Machine-learning estimates, not calculations

Crystal	Theory	Remark	Work of separation [J/m²]
Fm-3m HfN(100) on F-43m GaN(110)	estimated r2SCAN+rVV10	this method failed a lab check: work of separation	2.7